# Approximate values from a learned model for real and hypothetical materials (not simulated directly)

With ML-r2SCAN, we obtain for a dilute Y solute in Rh (space group Fm-3m) an enthalpy of dissolution of the solute from its elemental form of -1.12 eV.
Calculations on I4/mmm Ba3In2O6(001) on Pnma GdScO3(110), fit 4 with ML-r²SCAN+rVV10 with HSE06 band edges (remark: 4f levels left out) yield a valence band step from the substrate to the film of 0.35 eV.
With ML-r²SCAN+rVV10, we obtain for the AgMg(110)/PtSi(011) interface (remark: this method failed a lab check) a work of interfacial separation per unit area of 2.16 J/m2.
With ML-r2SCAN, we obtain for amorphous Al81Nb8B8Zr3 oxide (remark: a learned potential made the glass) a static k value of 9.6.
Calculations on HfAg₂F₆ (space group R3̄, #148) with ML-HSE06+D3 yield an estimated energy gap of 4.70 eV.
With ML-r²SCAN+rVV10, we obtain for HgZn2S3 (space group Cmc21) (remark: without LO-TO splitting) a top zone-centre optical mode of 329 cm⁻¹.
With ML-r²SCAN with HSE06 band edges, we obtain for V_{S} in AgK₃S₂ (space group Ibam, #72) (remark: further charges may be stable) a transition level ε(+/0) measured from the VBM of 1.16 eV.
Calculations on AuIn₂(111)/single-layer MoSi₂N₄ with ML-r²SCAN+rVV10 yield an unrelaxed interfacial cleavage energy of 0.29 J/m2.
Calculations on Tm₄Ba₃Se₉ (space group R32, #155) with ML-r2SCAN yield an optical permittivity ε_opt of 6.19.
With ML-r²SCAN+rVV10, we obtain for Rb₂₀K₄Te₃Se₉ (space group C2, #5) an enthalpy of formation of -1.25 eV per atom.
Calculations on K2Hf9Si3B8O36 (space group I-42m) with ML-HSE06 (remark: without LO-TO splitting) yield a top zone-centre optical mode of 1265 cm⁻¹.
Calculations on a dilute In solute in Ti (space group P63/mmc) with ML-r2SCAN yield an enthalpy of dissolution of the solute from its elemental form of -0.63 eV.
With ML-r²SCAN with HSE06 band edges, we obtain for ZnO(0001) contacted by Fe₃Ga (remark: this method failed a lab check) an n-type SBH of 0.06 eV.
Calculations on the (110) surface of AlOs (space group Pm-3m) with ML-PBEsol yield a WF of 4.97 eV.
Calculations on the (112̄2) surface of CuTi₅Sb₃ (space group P6₃/mcm, #193) with ML-r²SCAN+rVV10 yield a surface formation energy of 1.64 J/m2.
Calculations on β-In0.25Ga1.75O3/β-Al0.75Ga1.25O3 on β-Al0.5In0.25Ga1.25O3(−201) with an ML model of a dielectric-dependent hybrid + spin-orbit coupling (remark: this method failed a lab check) yield a valence band step from the second layer to the first layer of 0.19 eV.